Estimates from a network trained on simulations for real and hypothetical materials (not first-principles results).

ML-r2SCAN+rVV10 predicts that amorphous HfO2-doped Nb2O5 (23 mol% HfO2) (remark: a learned potential made the glass) has a formation energy of -2.95 eV/atom.